crystal, symmetry, theory, conduction-band spin-splitting constant α [eV Å]
Br3 K1 Mg1, "P63/mmc, hexagonal", ML-r2SCAN + spin-orbit coupling, 0.0000
Ag2 F3 H1 O5 S1 Te1, "P21/c, monoclinic", ML-r2SCAN + spin-orbit coupling, 0.0000